Task: estimate the ML-r2SCAN+rVV10 with HSE06 band edges result for cubic ScSe(100)/TiO2(112) (I41/amd) (remark: this method failed a lab check).
Answer: electron barrier 0.15 eV

Q: What does ML-r2SCAN+rVV10 with HSE06 band edges give for P63/mmc Pt2Si3(10-10) on Fm-3m LiI(100) (remark: this method failed a lab check)?
A: The electron barrier is 3.07 eV.

Task: estimate the ML-r2SCAN+rVV10 with HSE06 band edges result for AlB2-type ThNi2(0001)/cubic BeS(110), fit 3 (remark: this method failed a lab check).
Answer: electron barrier 1.57 eV

Task: estimate the ML-r2SCAN+rVV10 with HSE06 band edges result for Fm-3m NdSe(100) on P63mc InN(11-20) (remark: this method failed a lab check; 4f levels left out).
Answer: electron barrier -0.85 eV

Task: estimate the ML-r2SCAN+rVV10 with HSE06 band edges result for TiSi2(010) (Cmcm)/orthorhombic LaOS(110), fit 2 (remark: this method failed a lab check).
Answer: electron barrier 1.62 eV

Q: What does ML-r2SCAN+rVV10 with HSE06 band edges give for tetragonal NbP(001)/rhombohedral ZnPtF6(12-32) (remark: this method failed a lab check)?
A: The electron barrier is 1.08 eV.

Task: estimate the ML-r2SCAN+rVV10 with HSE06 band edges result for trigonal TiSe2(0001)/cubic KCl(110) (remark: this method failed a lab check).
Answer: electron barrier 4.65 eV

Q: What does ML-r2SCAN+rVV10 with HSE06 band edges give for hexagonal AuSn(10-10)/perovskite YScO3(001), fit 4 (remark: this method failed a lab check)?
A: The electron barrier is 3.19 eV.

Q: What does ML-r2SCAN+rVV10 with HSE06 band edges give for 1T'-MoTe2(001)/orthorhombic Ag2BaSnSe4(010) (remark: this method failed a lab check)?
A: The electron barrier is 0.57 eV.

Q: What does ML-r2SCAN+rVV10 with HSE06 band edges give for orthorhombic MoP2(010)/tetragonal GeO2(100) (remark: this method failed a lab check)?
A: The electron barrier is 0.06 eV.

Task: estimate the ML-r2SCAN+rVV10 with HSE06 band edges result for hcp Lu(10-10)/cubic CuI(110) (remark: this method failed a lab check).
Answer: electron barrier 1.16 eV

Q: What does ML-r2SCAN+rVV10 with HSE06 band edges give for cubic TiRu(110)/monoclinic BiS2(10-1) (remark: this method failed a lab check)?
A: The electron barrier is 0.58 eV.

Task: estimate the ML-r2SCAN+rVV10 with HSE06 band edges result for I4/mmm In(110) on Pm-3m Ca3BiN(100) (remark: this method failed a lab check).
Answer: electron barrier 0.76 eV

Task: estimate the ML-r2SCAN+rVV10 with HSE06 band edges result for bcc Nb(100)/cubic ScNiSb(110) (remark: this method failed a lab check).
Answer: electron barrier 0.32 eV

Q: What does ML-r2SCAN+rVV10 with HSE06 band edges give for Pm-3m ErMg(100) on P63/mmc MoSe2(0001) (remark: this method failed a lab check; 4f levels left out)?
A: The electron barrier is 0.55 eV.

Task: estimate the ML-r2SCAN+rVV10 with HSE06 band edges result for cubic HoTl(110)/tetragonal CdZnTe2(100) [zincblende (110)] (remark: this method failed a lab check; 4f levels left out).
Answer: electron barrier 0.41 eV